Surrogate-model predictions

ML-r2SCAN+rVV10 run on I4/mcm Zr2Ni(101) on Pnma IrSi(101) finished: ideal work of separation (W_sep) = 4.17 J/m^2
ML-r2SCAN+rVV10 run on orthorhombic CaAg(010) on an orthorhombic CsS(101) substrate (remark: this method failed a lab check: work of separation) finished: ideal work of separation (W_sep) = 1.17 J/m^2
ML-r2SCAN+rVV10 run on orthorhombic Ru2Si(010) on a trigonal SrSb2O6(10-11) substrate (remark: this method failed a lab check: work of separation) finished: ideal work of separation (W_sep) = 1.76 J/m^2
ML-r2SCAN+rVV10 run on Ag(001) on Mo-ended SrMoO3(001) (cubic perovskite structure) (remark: this method has passed no lab check, and failed one on pairs that react) finished: separation work = 1.27 J/m^2
ML-r2SCAN+rVV10 run on orthorhombic PbBr2(100) on a SiO2(001) (P4_12_12) substrate finished: ideal work of separation (W_sep) = 1.65 J/m^2
ML-r2SCAN+rVV10 run on cubic V3Si(110) on a cubic antiperovskite Ca3PN(110) substrate (remark: this method failed a lab check: work of separation) finished: ideal work of separation (W_sep) = 2.69 J/m^2
ML-r2SCAN+rVV10 run on cubic TmMg(100) on a TaN(10-11) (P-6m2) substrate finished: ideal work of separation (W_sep) = 3.51 J/m^2
ML-r2SCAN+rVV10 run on cubic TiC(100) on an orthorhombic CaTi2O4(001) substrate finished: ideal work of separation (W_sep) = 2.02 J/m^2
ML-r2SCAN+rVV10 run on tetragonal FeGa3(001) on an orthorhombic Ba3P4(100) substrate finished: ideal work of separation (W_sep) = 1.87 J/m^2
ML-r2SCAN+rVV10 run on bcc Na(100) on a cubic YSe(100) substrate finished: ideal work of separation (W_sep) = 0.45 J/m^2
ML-r2SCAN+rVV10 run on rhombohedral PdCoO2(01-12) on a cubic LaZn(111) substrate finished: ideal work of separation (W_sep) = 2.76 J/m^2
ML-r2SCAN+rVV10 run on tetragonal CaMoO4(112) on a rhombohedral KLaO2(0001) substrate finished: ideal work of separation (W_sep) = 0.37 J/m^2